Machine-learning estimates, not calculations

With estimated HSE06 hybrid DFT, we obtain for the Co_i-Li_i associate in germanium-I an E_bind (Fermi energy at the valence band edge, energy released on pairing) of -0.18 eV.
With ML-predicted HSE06 hybrid DFT, we obtain for beryllium in an interstitial position neighboring vanadium in an interstitial position in quartz-type germania an E_bind (Fermi energy at the conduction band edge, energy released on pairing) of 1.12 eV.
With estimated HSE06 hybrid DFT, we obtain for the Na_Zn-Va_Se associate in zinc-blende ZnSe an E_bind (Na_Zn (q = -1) + Va_Se (q = +2) ⇌ (Na_Zn-Va_Se) (q = +1), energy released on pairing) of 1.22 eV.
With estimated HSE06 hybrid DFT, we obtain for Se on S's site next to Sn on Mo's site in 2H-MoS2 in P63/mmc an E_bind (Fermi energy at mid-gap, energy released on pairing) of -0.05 eV.
Calculations on the Be_Si-Te_O associate in alpha-quartz silicon dioxide with estimated HSE06 hybrid DFT yield an E_bind (Be_Si (q = 0) + Te_O (q = 0) ⇌ (Be_Si-Te_O) (q = 0), energy released on pairing) of 5.09 eV.
With ML-estimated HSE06 hybrid DFT, we obtain for the Ca_Ga-Y_Ga associate in zinc-blende gallium(III) arsenide an E_bind (neutral defects, energy released on pairing) of -0.07 eV.
With estimated HSE06 hybrid DFT, we obtain for Pd on Si's site next to interstitial N in diamond cubic Si in Fd-3m an E_bind (Fermi energy at the valence band edge, energy released on pairing) of 0.87 eV.
Calculations on the I_O-Mn_Mg associate in periclase (magnesia) with estimated HSE06 hybrid DFT yield an E_bind (I_O (q = +1) + Mn_Mg (q = 0) ⇌ (I_O-Mn_Mg) (q = +1), energy released on pairing) of 0.58 eV.
With ML-estimated HSE06 hybrid DFT, we obtain for B on Ti's site next to Ge on Ti's site in tetragonal SrTiO3 in I4/mcm an E_bind (Fermi energy at the conduction band edge, energy released on pairing) of 0 eV.
Calculations on Sc on Hf's site next to Ta on Hf's site in monoclinic HfO2 in P21/c with surrogate HSE06 hybrid DFT yield an E_bind (Sc_Hf (q = 0) + Ta_Hf (q = +1) ⇌ (Sc_Hf-Ta_Hf) (q = +1), energy released on pairing) of 0.07 eV.
With ML-estimated HSE06 hybrid DFT, we obtain for Ge on Al's site next to interstitial H in θ-Al2O3 in C2/m an E_bind (Fermi energy at mid-gap, energy released on pairing) of -0.6 eV.
With surrogate HSE06 hybrid DFT, we obtain for the C_Ga-Si_Ga associate in monoclinic gallium(III) oxide an E_bind (Fermi energy at the conduction band edge, energy released on pairing) of 0.33 eV.